{"compound": "cubic iron mononitride", "space_group": "F-43m", "system": "neutral iron monovacancy (V_Fe), iron-rich environment", "method": "ML-DFT (r2SCAN)", "formation enthalpy [eV]": 3.93}
{"compound": "trigonal PdZrS2", "space_group": "P3m1", "system": "neutral sulfur monovacancy (V_S), sulfur-rich environment", "method": "ML-r2SCAN+rVV10", "formation enthalpy [eV]": 2.61}
{"compound": "tetragonal Hf12Zr4GeC", "space_group": "I4/mmm", "method": "ML-DFT (r2SCAN)", "G-modulus [GPa]": 56}
{"compound": "Ba16Mn8In2CoIrO31", "space_group": "P21/c", "method": "ML-hybrid DFT (HSE06)", "ε∞": 4.25}
{"compound": "orthorhombic MgAlO(BO3)", "space_group": "Ccc2", "system": "(010)-oriented surface, from the bulk band edges", "method": "ML-DFT (r2SCAN)", "ionization potential (IP) [eV]": 7.69}
{"compound": "tetragonal PdAl2", "space_group": "I4/mmm", "system": "(103)-oriented surface", "method": "ML-RPBE", "OH adsorption energy (RPBE) [eV]": -1.19}
{"compound": "monoclinic RaSrTaBiO6", "space_group": "P2_1", "method": "ML-DFT (r2SCAN)", "effective hole mass [m0]": 0.83}
{"compound": "junction between InGaAs (In content 25%) and HgCdS (Hg content 12.5%) grown on InAs(110)", "method": "ML-HSE06+SOC", "remark": "this method failed a lab check", "valence band lineup (In0.25Ga0.75As measured from Hg0.125Cd0.875S) [eV]": 1.24}
{"compound": "Co3In in contact with a-SiO2", "method": "ML-DFT (r2SCAN)", "remark": "a learned potential made the glass", "work per unit area to separate the interface without relaxation [J/m²]": 0.16}
{"compound": "Ti(0001) on PbF2(111) (fluorite structure)", "method": "ML-r2SCAN+rVV10 with HSE06 band edges", "Schottky barrier height for electrons [eV]": 2.06}
{"compound": "junction between β-Al0.5In0.5GaO3 and β-(In0.25Ga0.75)2O3 grown on β-Ga2O3(−201)", "method": "an ML model of a dielectric-dependent hybrid+SOC", "remark": "this method failed a lab check", "conduction band lineup (β-In0.5Ga1.5O3 measured from β-Al0.5In0.5GaO3) [eV]": -0.27}
{"compound": "NaTaO3/CaHf0.5Ti0.5O3 on SrTiO3(001)", "method": "an ML model of a dielectric-dependent hybrid+SOC", "remark": "this method failed a lab check", "valence band lineup (NaTaO3 measured from CaHf0.5Ti0.5O3) [eV]": -0.11}
{"compound": "bilayer Pb2Bi2S5", "method": "ML-r2SCAN+rVV10", "remark": "this method failed a lab check", "work of adhesion [J/m²]": 0.286}
{"compound": "RuPd8Cu2", "space_group": "C2/m", "method": "ML-DFT (r2SCAN)", "formation energy per atom [eV/atom]": 0.01}
{"compound": "Cu(111)–1L GaS interface", "method": "ML-r2SCAN+rVV10 with HSE06 band edges", "remark": "this method failed a lab check", "Schottky barrier height for electrons [eV]": 0.55}
{"compound": "triclinic TaNOF8", "space_group": "P1", "method": "ML-DFT (r2SCAN)", "formation energy per atom [eV/atom]": -2.30}
{"compound": "tetragonal La2AlO", "space_group": "P4/nmm", "system": "(001)-oriented surface", "method": "an ML model of the study of adsorption in HSE06 (starting from r2SCAN's structures)", "H adsorption energy (HSE06) [eV]": -0.39}
{"compound": "tetragonal Zn2MgO4", "space_group": "I4_1/a", "system": "carbon-for-oxygen substitution (C_O)", "method": "ML-hybrid DFT (HSE06)", "remark": "further charges may be stable", "transition level ε(0/1+) measured from the VBM [eV]": 1.70}
{"compound": "cubic platinum", "space_group": "Fm-3m", "system": "dilute-limit Ir incorporation", "method": "ML-DFT (r2SCAN)", "enthalpy of solution from the pure element [eV]": 0.07}
{"compound": "Fm-3m LiCl(100) on Pm-3m RbAu(100)", "method": "ML-r2SCAN+rVV10", "remark": "this method failed a lab check", "interfacial work of separation [J/m²]": 0.25}
{"compound": "orthorhombic Be31FeO32", "space_group": "Fmm2", "system": "neutral oxygen monovacancy (V_O), oxygen-rich environment", "method": "ML-DFT (r2SCAN)", "formation enthalpy [eV]": 6.70}
{"compound": "hexagonal W2PSi", "space_group": "P-6m2", "system": "(0001)-oriented surface", "method": "ML-DFT (r2SCAN)", "specific surface energy [J/m²]": 2.64}
{"compound": "a-Y0.7Ba0.3O0.98N0.25 on a Si3Ge substrate", "method": "ML-r2SCAN with hybrid band edges", "remark": "a learned potential made the glass; this method failed a lab check", "electron tunneling barrier [eV]": 1.07}
{"compound": "triclinic YHf5Zr9O29Cl", "space_group": "P1", "method": "ML-DFT (r2SCAN)", "G-modulus [GPa]": 81}